| compound | functional | remark | barrier height Φ$_{Bn}$ [eV] |
|---|---|---|---|
| Nb6C5 on CdSe(0001) | ML-r2SCAN with HSE06 band edges | this method failed a lab check | -0.40 |
| ErSb contact to Si (110), with segregated Ge | ML-r2SCAN with HSE06 band edges | this method failed a lab check; 4f levels left out | 0.54 |
| LaPt$_5$ contact to CdTe (001) | ML-r2SCAN with HSE06 band edges | this method failed a lab check | 0.35 |
| Nb$_3$Au$_2$ contact to c-BN (001) | ML-r2SCAN with HSE06 band edges | this method failed a lab check | 3.36 |
| RhIn contact to Si (111), with segregated N | ML-r2SCAN with HSE06 band edges | this method failed a lab check | 0.69 |
| WB contact to AlGaN$_2$ (0001) | ML-r2SCAN with HSE06 band edges | this method failed a lab check | 2.30 |
| IrGa contact to AlN (0001) | ML-r2SCAN with HSE06 band edges | this method failed a lab check | 2.79 |
| CrSi contact to Si (111), with segregated B | ML-r2SCAN with HSE06 band edges | this method failed a lab check | 0.60 |